{"compound": "lithium iron sulfide (LiFeS2)", "space_group": "R-3m, rhombohedral", "method": "ML-r2SCAN meta-GGA", "phonon free energy Fph(298 K) [meV/atom]": 3}
{"compound": "Ta3As6TeO24", "space_group": "R3, rhombohedral", "method": "ML-r2SCAN meta-GGA", "phonon free energy Fph(298 K) [meV/atom]": 41}
{"compound": "CdTi4(AsO4)6", "space_group": "R-3", "method": "ML-r2SCAN meta-GGA", "phonon free energy Fph(298 K) [meV/atom]": 50}
{"compound": "calcium tin oxide (CaSnO3)", "space_group": "R-3, rhombohedral", "method": "ML-r2SCAN meta-GGA", "phonon free energy Fph(298 K) [meV/atom]": 39}